Rough figures, taken from calculations and perturbed at random.

With approximate r2SCAN, the lowest energy found relative to the nearest pair (charge -3, 4.24 Å apart) for a nitrogen dopant on an oxygen site complexed with a strontium dopant on a hafnium site in m-HfO₂ is about -0.20 eV.
The approximate HSE06 result for the binding energy (positive if they attract) (between neutral defects) of a zinc antisite on the gallium site complexed with a zinc antisite on the gallium site in InGaZnO₄ (P2/m, an ordered alloy) is 0.4 eV.
The approximate r2SCAN value of the migration barrier (in all three dimensions) for tungsten-vacancy-assisted migration of tungsten-site tin in bcc W (Im-3m) is about 2.23 eV.
Evaluating the binding energy (positive if they attract) (between neutral defects) for a phosphorus antisite on the indium site complexed with a tin dopant on an indium site in zinc-blende InP (F-43m) with approximate HSE06 gives about 0.5 eV.
